Estimates, from a fitted model

Columns: ML-estimated Debye temperature [kelvin]; ML-estimated shear modulus [GPa]
CuS$_{0.25}$Se$_{0.75}$ 227 20
V0.1S0.9 196 7.7
Ni$_2$SnO$_4$ (Pnma) 495 76
Ta$_{0.05}$V$_{0.95}$ 360 43
In$_{0.74}$Fe$_{0.26}$Sb 198 22
CeSnSm 203 30
MgAg$_2$GeSe$_4$ 191 14
WO$_{1.4}$F$_{1.6}$ (Pm$\bar{3}$m) 303 62
La$_5$Pb$_3$Au 149 22
Sr$_2$MnBe$_2$As$_2$O$_2$ 315 49
Al$_{0.3}$Pt$_{3.7}$ 239 69
Mg$_4$Sn$_7$As$_6$ (Im$\bar{3}$m) 243 28
KBi 127 8
GdP$_2$ 345 50
Pr$_3$Dy$_3$AsP$_5$ 324 53
BaSiHg 204 26